Surrogate-model predictions

With ML-estimated HSE06, we obtain for the K_Hf-Sn_Hf pair in monoclinic HfO2 (remark: shallow levels aren't counted) a E(-1/-3) − E_VBM of 1.94 eV.